Machine-learning estimates for possibly hypothetical materials

According to ML-r2SCAN+rVV10, amorphous Si65Ti27B8 oxynitride with 20% N (remark: a learned potential made the glass) has an energy of formation from the elements of -2.57 eV atom⁻¹.

At the ML-r2SCAN+rVV10 level, non-crystalline In₀.₄W₀.₄Sn₀.₁₁Ga₀.₀₉O₂.₁₆ (remark: a learned potential made the glass) shows an energy of formation from the elements of -2.03 eV atom⁻¹.

According to ML-r2SCAN+rVV10, non-crystalline S₀.₅₂Ga₀.₂₇Te₀.₁₆Sr₀.₀₅ (remark: a learned potential made the glass) has an energy of formation from the elements of -0.56 eV atom⁻¹.

According to ML-r2SCAN+rVV10, non-crystalline zirconium yttrium boron oxynitride (Zr₀.₇₂Y₀.₂₃B₀.₀₅O₁.₃₇₆N₀.₃₂₃) (remark: a learned potential made the glass) has an energy of formation from the elements of -3.25 eV atom⁻¹.